Estimated by a model fitted to DFT

With ML-r2SCAN+rVV10, we obtain for the Mo<sub>5</sub>Si<sub>3</sub> (110)/Sm (0001) interface an ideal work of separation of 3.29 J m⁻².

Calculations on the ThSe (100)/SrCl<sub>2</sub> (110) interface with ML-r2SCAN+rVV10 (remark: this method failed a lab check: work of separation) yield an ideal work of separation of 0.52 J m⁻².

Calculations on P-3m1 Co2AlSi2(11-20) on Pnma Co2Si(101) with ML-r2SCAN+rVV10 yield an ideal work of separation of 4.71 J m⁻².

Calculations on I4/mmm Sr4As2O(101) on Pnnm FeP2(001) with ML-r2SCAN+rVV10 yield an ideal work of separation of 1.54 J m⁻².

With ML-r2SCAN+rVV10, we obtain for the YSe (100)/Mo<sub>2</sub>B (101) interface an ideal work of separation of 2.02 J m⁻².

With ML-r2SCAN+rVV10, we obtain for P63/mmc Ta3AlC2(0001) on R-3m Sr3V2O8(0001) (remark: this method failed a lab check: work of separation) an ideal work of separation of 0.94 J m⁻².

Calculations on the Pd (111)/BaS<sub>3</sub> (100) interface with ML-r2SCAN+rVV10 (remark: this method failed a lab check: work of separation) yield an ideal work of separation of 1.61 J m⁻².

Calculations on the NbSb<sub>2</sub> (001)/Pt<sub>2</sub>Ge (10-10) interface with ML-r2SCAN+rVV10 yield an ideal work of separation of 3.09 J m⁻².

With ML-r2SCAN+rVV10, we obtain for the monoclinic Ga<sub>2</sub>O<sub>3</sub> (100)/RuP<sub>2</sub> (101) interface an ideal work of separation of 0.81 J m⁻².

With ML-r2SCAN+rVV10, we obtain for the hexagonal C (0001)/Cu<sub>6</sub>Sn<sub>5</sub> (001) interface an ideal work of separation of 0.39 J m⁻².

With ML-r2SCAN+rVV10, we obtain for the Au (111)/LaMg<sub>3</sub> (100) interface an ideal work of separation of 2.83 J m⁻².

Calculations on P-3m1 BaMg2Sb2(0001) on P-3m1 CaZn2As2(0001) with ML-r2SCAN+rVV10 yield an ideal work of separation of 0.92 J m⁻².

Calculations on the Ni<sub>2</sub>B (110)/NbTe<sub>4</sub> (100) interface with ML-r2SCAN+rVV10 yield an ideal work of separation of 1.86 J m⁻².

Calculations on the cubic CdS (100)/As<sub>2</sub>Se<sub>3</sub> (010) interface with ML-r2SCAN+rVV10 yield an ideal work of separation of 0.38 J m⁻².

Calculations on the RuAl (110)–TiO<sub>2</sub> (001) (anatase type) interface with ML-r2SCAN+rVV10 (remark: this method failed a lab check: a work of adhesion's change between two substrates) yield an ideal work of separation of 1.57 J m⁻².

Calculations on the Pt (111)–N-terminated ε-Fe2N-type Ta<sub>2</sub>N (−12−11) interface with ML-r2SCAN+rVV10 (remark: this method has passed no lab check, and failed one on pairs that react) yield an ideal work of separation of 4.21 J m⁻².

With ML-r2SCAN+rVV10, we obtain for the Hf (0001)–rock salt-type VC (001) interface (remark: this method has passed no lab check, and failed one on pairs that react) an ideal work of separation of 4.25 J m⁻².

With ML-r2SCAN+rVV10, we obtain for Pbcn FeAl3Si2(001) on Fm-3m TiN(100) an ideal work of separation of 2.12 J m⁻².

Calculations on the Ti<sub>2</sub>AlC (0001)/Bi<sub>2</sub>S<sub>3</sub> (100) interface with ML-r2SCAN+rVV10 (remark: this method failed a lab check: work of separation) yield an ideal work of separation of 3.12 J m⁻².

With ML-r2SCAN+rVV10, we obtain for the VNi<sub>3</sub> (001)/Ca<sub>2</sub>Sn (100) interface (remark: this method failed a lab check: work of separation) an ideal work of separation of 1.97 J m⁻².

Calculations on the NbIr (101)/ScAlN<sub>2</sub> (110) [wurtzite (10-10)] interface with ML-r2SCAN+rVV10 (remark: this method failed a lab check: work of separation) yield an ideal work of separation of 3.31 J m⁻².

With ML-r2SCAN+rVV10, we obtain for the Rb<sub>2</sub>HgO<sub>2</sub> (101)/InGaAs<sub>2</sub> (100) [zincblende (110)] interface an ideal work of separation of 0.27 J m⁻².

Calculations on the tetragonal MoO<sub>2</sub> (100)/LaCu<sub>2</sub> (0001) interface with ML-r2SCAN+rVV10 yield an ideal work of separation of 2.54 J m⁻².

With ML-r2SCAN+rVV10, we obtain for the Na (110)/LiGa (111) interface an ideal work of separation of 0.59 J m⁻².